Machine-learning estimates, not calculations

compound & theory & work of separation [J/m²] \\
\hline
film of Li$_2$S(110) on MgTe$_2$(110) & ML-r2SCAN+rVV10 & 0.54 \\
film of SrN$_6$(011) on PbS(110) & ML-r2SCAN+rVV10 & 0.51 \\